Surrogate-model predictions for possibly hypothetical materials (not first-principles results)

- Al2ZnSiSe4 (Pmn2_1), (120)-oriented surface, from the bulk band edges: ML-HSE E_vac − E_VBM 5.64 eV
- crystalline Mo3NbC4/a-Al2O3 stack, with 4.5 interfacial O atoms per nm²: ML-r²SCAN (remark: a learned potential made the glass; this method failed a lab check) eWF 4.43 eV
- Gd4Sn2Ge2Te7S7 (C2): ML-r²SCAN (remark: without LO-TO splitting) top zone-centre optical mode 364 1/cm
- yttrium sesquitelluride (Fddd), (001)-oriented surface: an ML model of the study of adsorption in HSE06 (starting from r2SCAN's structures) CO adsorption energy (HSE06) -0.55 eV
- V3Sb(PO4)6 (P1), (100)-oriented surface: ML-r²SCAN E_vac − E_VBM 7.70 eV
- La6CoCl11 (P4_2/n): ML-r2SCAN+rVV10 (remark: without LO-TO splitting) top zone-centre optical mode 259 1/cm
- amorphous Si66La29Ti5 oxide: ML-r2SCAN+rVV10 (remark: a learned potential made the glass) ρ 3.74 g/cm3
- RaCrO3 (Pm-3m), (100)-oriented surface: ML-r2SCAN+rVV10 WF 3.60 eV